ML estimates for real and hypothetical materials (not simulated directly).

RhO2 on H-terminated diamond(001) was studied in ML-r²SCAN with HSE06 band edges (remark: this method failed a lab check), where its electron barrier equals 4.91 eV.
monoclinic magnesium rhodium indium telluride MgRh₇In₈Te₁₆ [C2/m, No. 12] was studied in ML-r²SCAN, where its shear modulus equals 35.6 GPa.
Within ML-r²SCAN with HSE06's shift, a-La₀.₆₃Si₀.₃₇O₁.₆₉ (remark: a learned potential made the glass; this method failed a lab check) is found to have an estimated Tauc gap of 5.85 eV.
Within ML-r²SCAN+U, MnNbInNiO6 [P2/c] is found to have an estimated band gap of 2.25 eV.
an InGaP (In fraction 0.5)/In₀.₃₁₂₅Al₀.₂₅Ga₀.₄₃₇₅As₀.₂₅P₀.₇₅ heterostructure (substrate: Hg₀.₅₆₂₅Mg₀.₄₃₇₅S(001)) was studied in ML-HSE06 with spin–orbit coupling (remark: this method failed a lab check), where its hole barrier from the first layer into the second equals -0.04 eV.
Within ML-B3LYP, SrAu2O4 [I41/a] (remark: without LO-TO splitting) is found to have a highest zone-center phonon of 646 cm-1.
orthorhombic titanium fluoride TiF₄ [Fdd2, No. 43] was studied in ML-r²SCAN (remark: without LO-TO splitting), where its highest zone-center phonon equals 763 cm-1.
The Pa vacancy (V_{Pa}) in orthorhombic cesium protactinium selenide Cs₂PaSe₃ [Cmcm, No. 63] (Δμ at the growth limit of lowest defect ΔH_f) was studied in ML-r²SCAN+rVV10 with HSE06 band edges (remark: further charges may be stable), where its formation energy with Fermi level in mid gap equals 1.52 eV.
ZnAu2F12 [C2/c] was studied in ML-HSE, where its electronic permittivity equals 2.71.
Within ML-r²SCAN, orthorhombic calcium yttrium silicide CaYSi₄ [Ccc2, No. 37] (remark: without LO-TO splitting) is found to have a highest zone-center phonon of 439 cm-1.
Within ML-r²SCAN, tetragonal Ru-Pt-Al compound Ru₄PtAl₅ [P4/mmm, No. 123] is found to have an estimated band gap of 0.00 eV.
cubic Cs₂PoCl₆(1 1 1) [Fm3̄m, No. 225] (from the bulk band edges) was studied in ML-r²SCAN+rVV10, where its ionization potential equals 6.66 eV.